Estimated by a model fitted to DFT

crystal, space group, system, theory, remark, result
monoclinic hafnium(IV) oxide, P2₁/c, complex formed by a substitutional barium impurity at the hafnium site and a substitutional strontium impurity at the hafnium site (BaHf–SrHf), ML-estimated DFT-HSE06, -, binding energy (positive if they attract) (Ba_Hf(-2) + Sr_Hf(-2) → Ba_Hf–Sr_Hf(-4)) -0.38 eV
4H-carborundum, P6₃mc, complex formed by a substitutional selenium impurity at the carbon site and an interstitial nitrogen atom (Se_C–Nᵢ), surrogate DFT-HSE06, -, binding energy (positive if they attract) (Se_C(+2) + N_i(0) → Se_C–N_i(+2)) -0.73 eV
sapphire (aluminum(III) oxide), -, complex formed by a substitutional strontium impurity at the aluminum site and an aluminum monovacancy (SrAl–VAl), ML-estimated DFT-HSE06, -, binding energy (positive if they attract) (Sr_Al(-1) + v_Al(0) → Sr_Al–v_Al(-1)) 1.99 eV
quartz (silicon(IV) oxide), P3₂21, complex formed by a substitutional fluorine impurity at the oxygen site and an interstitial copper atom (F_O–Cuᵢ), ML-estimated DFT-HSE06, -, binding energy (positive if they attract) (F_O(-1) + Cu_i(-1) → F_O–Cu_i(-2)) 0.07 eV
diamond cubic elemental silicon, Fd3̄m, complex formed by an interstitial fluorine atom and a silicon self-interstitial (Fᵢ–Siᵢ), ML-DFT-HSE06, -, binding energy (positive if they attract) (F_i(-1) + Si_i(0) → F_i–Si_i(-1)) 1.66 eV
zincite (zinc monoxide), -, complex formed by a substitutional calcium impurity at the zinc site and a substitutional silicon impurity at the oxygen site (CaZn–SiO), ML-estimated DFT-HSE06, -, binding energy (positive if they attract) (Ca_Zn(0) + Si_O(+4) + h⁺ → Ca_Zn–Si_O(+5)) 0.75 eV
monoclinic zirconium(IV) oxide, P2₁/c, complex formed by a substitutional tantalum impurity at the zirconium site and an interstitial nitrogen atom (Ta_Zr–Nᵢ), ML-DFT-HSE06, shallow levels aren't counted, transition level above valence band (+2/0) 2.29 eV
wurtzite aluminium nitride, -, "Cᵢ migration, net charge +4", estimated DFT-HSE06, -, migration barrier 1.85 eV
β-gallium sesquioxide, -, complex formed by a substitutional iron impurity at the gallium site and a substitutional silicon impurity at the gallium site (FeGa–SiGa), surrogate DFT-HSE06, shallow levels aren't counted, transition level above valence band (+2/+1) 0.39 eV